Estimated by a model fitted to DFT

monoclinic ZrO2 (space group P21/c), vacancy of Zr next to interstitial Ni by ML-HSE06 → E_bind for V_Zr (q = -4) + Niᵢ (q = +1) → (V_Zr–Niᵢ) (q = -3) (isolated defects minus complex) 2.95 eV
monoclinic HfO2 (space group P21/c), N on O's site next to Te on O's site by ML-predicted HSE06 (remark: shallow levels aren't counted) → trap level Et − Ev (+1/−1) 2.82 eV
wurtzite ZnO (space group P63mc), Ag on Zn's site next to interstitial Cu by estimated HSE06 → E_bind for neutral defects (isolated defects minus complex) 2.36 eV
InGaZnO4 (space group P2/m), Ag on Ga's site next to La on In's site, an ordered alloy by ML-predicted HSE06 → E_bind for EF at midgap (isolated defects minus complex) 0.1 eV
c-silicon, (Fᵢ–Niᵢ) defect complex by estimated HSE06 → E_bind for Fᵢ (q = -1) + Niᵢ (q = 0) → (Fᵢ–Niᵢ) (q = -1) (isolated defects minus complex) 0.36 eV
monoclinic gallium oxide, (Y_Ga–Fᵢ) defect complex by estimated HSE06 (remark: shallow levels aren't counted) → trap level Et − Ev (+1/0) 0.45 eV
wurtzite GaN (space group P63mc), In on Ga's site next to Y on Ga's site by ML-HSE06 → E_bind for EF at the VBM (isolated defects minus complex) -0.05 eV
θ-alumina (space group C2/m), (N_O–Na_Al) defect complex by ML-HSE06 → E_bind for N_O (q = 0) + Na_Al (q = -2) → (N_O–Na_Al) (q = -2) (isolated defects minus complex) 0.02 eV
4H-silicon carbide, interstitial vanadium diffusion, triply positive by ML-estimated r2SCAN → migration barrier 2.79 eV
zinc-blende gallium antimonide, (Ag_Ga–C_Sb) defect complex by estimated HSE06 → E_bind for neutral defects (isolated defects minus complex) 0.13 eV
alpha-quartz silica (space group P3₂21), (As_O–I_O) defect complex by estimated HSE06 → E_bind for As_O (q = +2) + I_O (q = +1) → (As_O–I_O) (q = +3) (isolated defects minus complex) -0.29 eV
bixbyite scandium oxide, vacancy-mediated Fe diffusion on the Sc sublattice, doubly positive by estimated r2SCAN → migration barrier 2.92 eV